# Neural-network predictions for possibly hypothetical materials

| Formula | Symmetry | Case | Method | Remark | Result |
|---|---|---|---|---|---|
| glassy In₂O₃-SnO₂-SiO₂ (molar ratio 46:40.9:13.1) | - | - | ML-DFT-r2SCAN | a learned potential made the glass | zero-frequency dielectric constant 14.7 |
| HfTaMn | Imma | - | ML-DFT-r2SCAN | - | ρ(300 K) 32.1 micro-ohm cm |
| Y3Zn3Ga | Imm2 | - | ML-DFT-r2SCAN | - | bare plasma frequency ω_pl 3.43 eV |
| YbPdIn | P-62m | - | ML-DFT-r2SCAN | - | bulk modulus B 79 GPa |
| CrH₂P₃O₁₀ | P2₁/c | - | ML-r²SCAN+U | - | conduction-band effective mass 22.5 m₀ |
| Ag2Cd2Ga2Te3Se3 | C2 | - | ML-r²SCAN+D4 | - | E_f -0.48 eV/atom |
| monoclinic tantalum pentoxide (111)/tetragonal lanthanum oxyfluoride (100) | - | - | ML-r²SCAN+rVV10 | this method failed a lab check | interfacial work of separation 1.33 J/m2 |
| Ca₂HfO₄ | Pbam | point defect Hfᵢ | ML-r²SCAN with HSE06 band edges | further charges may be stable | (+1/0) level relative to the valence band maximum 5.09 eV |
| Nd₂FeIrO₆ | P2₁/c | - | ML-DFT-r2SCAN | - | electronic contribution to the dielectric constant 7.14 |
| CuCrSe₄(11-3) | P2₁/c | - | an ML model of the study of adsorption in HSE06 (starting from r²SCAN's structures) | - | ΔE_O* (HSE06) 1.50 eV |
| SrAgScS₃ | P2₁/m | - | ML-DFT-r2SCAN | - | ε_elec from r2SCAN 6.37 |
| Ga4GeTeAs2 | Pmm2 | (021) surface | ML-DFT-r2SCAN | - | E_surf 0.67 J/m2 |
| α-Ga₂O₃ (0001)–Pt₃In interface | - | - | ML-r²SCAN with HSE06 band edges | this method failed a lab check | n-type Schottky barrier height 1.60 eV |
| germanium (110)–lutetium monosilicide interface | - | - | ML-DFT-r2SCAN | - | interface energy 0.16 J/m2 |
| glassy Ga₀.₆₄Al₀.₃₆O₀.₆₇N₀.₅₅ | - | - | ML-DFT-r2SCAN | a learned potential made the glass | zero-frequency dielectric constant 11.3 |
| In₀.₂₅Ga₀.₇₅As₀.₇₅Sb₀.₂₅/aluminum arsenide interface, coherently strained to (001)-oriented AlAs₀.₅₆₂₅Sb₀.₄₃₇₅ | - | - | ML-HSE06+SOC | this method failed a lab check | VBO (first layer − the second layer) 0.68 eV |
| Ga₂AsSb (001)–TiZn₃ interface | - | - | ML-DFT-r2SCAN | - | interface energy 0.60 J/m2 |
| Sr₁₁Sb₄Te₅ | Cc | - | ML-r²SCAN and HSE06 | - | low-frequency dielectric constant 15.3 |
| monoclinic tantalum diarsenide (20-1)/tetragonal BST50 (110) [perovskite (100)] | - | - | ML-r²SCAN+rVV10 with HSE06 band edges | this method failed a lab check | n-type Schottky barrier height 0.48 eV |
| TiVIr₂O₈ | P6₃ | - | ML-r²SCAN+U | without LO-TO splitting | highest optical phonon frequency at Γ 763 cm-1 |
| Pd (palladium) | Fm-3m | dilute Rh solute | ML-DFT-r2SCAN | - | solution enthalpy referenced to the pure solute element 0.22 eV |
| Ti3Mn20Fe2Ge22 | P3m1 | - | ML-DFT-r2SCAN | - | elastic shear modulus 71 GPa |
| ordered Ba₀.₅Ca₀.₅PoO₃ | I4/mcm | point defect v_O | ML-DD-RSH-CAM | further charges may be stable | (+1/0) level relative to the valence band maximum 2.10 eV |
| Y₃In₃HfSe₈ | R-3m | at T = 300 K | ML-r²SCAN+rVV10 | - | lattice thermal conductivity without isotope scattering 0.85 W/(m K) |